# Predictions of a model fitted to DFT (not calculations)

crystal; space group; method; effective mass of holes [m₀]
Sc5AgSe4S4; No. 1; ML-r2SCAN meta-GGA; 0.68
Ca2B12H8O5F8; P-1; ML-r2SCAN+rVV10; 6.1
olivine lithium cobalt arsenate; -; ML-r2SCAN+rVV10; 7.5
Cs3Pd(N3)6; No. 2; ML-r2SCAN meta-GGA; 17.2